Estimates for ideal, clean interfaces

* F-43m ScPtSb(100) covered by Fm-3m LaSe(100): ML-predicted r2SCAN+rVV10 (remark: this method failed a lab check: work of separation) interface separation energy 1.8 J/m2
* Fdd2 PdF4(010) on Fm-3m HfO2(111): ML-predicted r2SCAN+rVV10 interface separation energy 1.3 J/m2
* TiB(210) with a CoAl(110) overlayer: ML-predicted r2SCAN+rVV10 (remark: this method has passed no lab check, and failed one on pairs that react) work of interfacial separation per unit area 4.5 J/m2
* I41/a BaMoO4(001) covered by P-4m2 Si3Ge(210) [diamond structure (310)]: ML-predicted r2SCAN+rVV10 interface separation energy 0.9 J/m2
* P3121 IrGe4(10-11) covered by P4/mmm TaRu(101): ML-predicted r2SCAN+rVV10 interface separation energy 3.3 J/m2
* Fm-3m CaO(100) covered by I4/mcm Cr5B3(001): ML-predicted r2SCAN+rVV10 (remark: this method failed a lab check: work of separation) interface separation energy 1.4 J/m2
* P63mc Ru7B3(10-10) covered by Ibam V6Si5(010): ML-predicted r2SCAN+rVV10 interface separation energy 5.5 J/m2
* F-43m CuI(110) covered by Fd-3m Lu2Sn2O7(110): ML-predicted r2SCAN+rVV10 interface separation energy 0.4 J/m2
* Pm-3n Nb3Sn(110) on P21/m ZrSe3(001): ML-predicted r2SCAN+rVV10 (remark: this method failed a lab check: work of separation) interface separation energy 2.4 J/m2
* F-43m CuI(110) covered by Pm-3m SrZrO3(100): ML-predicted r2SCAN+rVV10 interface separation energy 0.6 J/m2
* MoB(110) with an Ir(001) overlayer: ML-predicted r2SCAN+rVV10 (remark: this method has passed no lab check, and failed one on pairs that react) work of interfacial separation per unit area 5.2 J/m2
* SrMoO4(001) with a Cd(0001) overlayer: ML-predicted r2SCAN+rVV10 (remark: this method failed a lab check: a work of adhesion's change between two substrates) work of interfacial separation per unit area 0.4 J/m2
* Im-3m Cr(100) covered by Fm-3m Ca(111): ML-predicted r2SCAN+rVV10 interface separation energy 1.7 J/m2
* P-421m BaTe3(101) covered by Fm-3m Ag(100): ML-predicted r2SCAN+rVV10 (remark: this method failed a lab check: work of separation) interface separation energy 1.1 J/m2
* P6222 NbGe2(0001) on Fm-3m K2PdCl6(111): ML-predicted r2SCAN+rVV10 (remark: this method failed a lab check: work of separation) interface separation energy 1.2 J/m2
* Pm-3m YAg(110) covered by Im-3m Na(110): ML-predicted r2SCAN+rVV10 interface separation energy 0.9 J/m2
* Fdd2 Y3Ge5(010) covered by Fm-3m Al(100): ML-predicted r2SCAN+rVV10 interface separation energy 1.7 J/m2
* SnO2(100) with a Ru(0001) overlayer: ML-predicted r2SCAN+rVV10 (remark: this method failed a lab check: a work of adhesion's change between two substrates) work of interfacial separation per unit area 2 J/m2
* P-4m2 AlInP2(001) [zincblende (100)] on I4/mmm Ba3In2O6(001): ML-predicted r2SCAN+rVV10 interface separation energy 1 J/m2
* P-3m1 CaZn2As2(0001) covered by Fm-3m Li2Se(111): ML-predicted r2SCAN+rVV10 interface separation energy 1 J/m2
* P21/c As2Se3(010) covered by R-3m KDyS2(10-14): ML-predicted r2SCAN+rVV10 interface separation energy 0.4 J/m2
* Cmc21 HfGeTe4(010) covered by P6222 NbSi2(10-10): ML-predicted r2SCAN+rVV10 (remark: this method failed a lab check: work of separation) interface separation energy 1.1 J/m2
* I41/amd Mo2N(101) covered by Im-3m V(100): ML-predicted r2SCAN+rVV10 interface separation energy 5.1 J/m2
* P6422 TaSi2(10-10) covered by Fm-3m NiSi2(111): ML-predicted r2SCAN+rVV10 interface separation energy 2.8 J/m2